These calculated values have been blurred a little, so none is exact

According to approximate hybrid DFT (HSE06), an aluminum dopant on a gallium site paired with a beryllium dopant on a gallium site in beta-Ga2O3 (C2/m) has an acceptor ionization energy (0/-1) of 0.64 eV.
According to approximate hybrid DFT (HSE06), a zinc dopant on an aluminum site paired with a zirconium dopant on an aluminum site in AlN has a (+1/0) donor level above the valence band of 0.9 eV.
According to approximate hybrid DFT (HSE06), a boron dopant on a silicon site paired with a hafnium dopant on a silicon site in beta-Si3N4 (remark: some electrons of B_Si–Hf_Si(-2) may be the host's own) has a (-1/-2) double acceptor level above the valence band of 5.24 eV.
According to approximate hybrid DFT (HSE06), a manganese dopant on a gallium site paired with a sulfur dopant on a nitrogen site in GaN has a (+1/0) donor level above the valence band of 1.69 eV.
According to approximate hybrid DFT (HSE06), a boron substitutional paired with a zinc substitutional in Si (remark: at or just beyond a band edge in HSE06) has a (-2/-3) triple acceptor level above the valence band of 1.09 eV.
At the approximate hybrid DFT (HSE06) level, an aluminum dopant on a zirconium site paired with a silicon dopant on a hafnium site in monoclinic ordered Hf0.5Zr0.5O2 (Pc) (chemically ordered alloy) (remark: the host may rearrange around Al_Zr–Si_Hf(+1); the host may rearrange around Al_Zr–Si_Hf(+2)) shows a (+2/+1) double donor level above the valence band of 1.38 eV.
According to approximate hybrid DFT (HSE06), a carbon dopant on an aluminum site paired with hydrogen in an interstitial position in α-Al2O3 (R-3c) (remark: C_Al–H_i(+2) may not be converged) has a (+2/0) transition level above the valence band of 3.32 eV.
According to approximate hybrid DFT (HSE06), a beryllium dopant on a silicon site paired with a vanadium dopant on a silicon site in 4H-SiC (remark: at or just beyond a band edge in HSE06) has a (-2/-3) triple acceptor level above the valence band of 3.3 eV.
At the approximate hybrid DFT (HSE06) level, a native oxygen interstitial in alpha-quartz SiO2 (P3221) shows a (-1/-2) double acceptor level above the valence band of 5.08 eV.
At the approximate hybrid DFT (HSE06) level, Si on Ge's site next to Y on Ge's site in alpha-quartz GeO2 (P3121) (remark: Si_Ge–Y_Ge can rearrange into a lower defect; the host may rearrange around Si_Ge–Y_Ge(+1)) shows a (+1/0) donor level above the valence band of 1.1 eV.
According to approximate hybrid DFT (HSE06), a carbon dopant on an oxygen site paired with a strontium dopant on a hafnium site in o-HfO2 (Pca21) has a (+1/0) donor level above the valence band of 3.06 eV.
At the approximate hybrid DFT (HSE06) level, As on Ga's site next to C on As's site in zinc-blende GaAs (F-43m) shows a (+1/0) donor level above the valence band of 0.43 eV.